monoclinic TlGePSeS₄ [Cm, No. 8], calculated at 300 K by ML-r2SCAN+rVV10 -> phonon frequency at which cumulative κ_lat reaches 50% of the total 40 cm^-1
Fm3̄m titanium nitride (100) contact to I4₁/a calcium molybdate (001) by ML-r2SCAN+rVV10 with HSE06 band edges (remark: this method failed a lab check) -> p-type barrier height 4.5 eV
monoclinic AgGeSbO₅ [C2/c, No. 15], substitutional bismuth on the antimony site (Bi(Sb)) by ML-r2SCAN with HSE06 band edges (remark: further charges may be stable) -> trap depth E_c − E_t (0/-) 1.2 eV
amorphous FeNbW (atomic ratio Fe:Nb:W = 67:24:9) by ML-r2SCAN (remark: a learned potential made the glass) -> average coordination number Z 13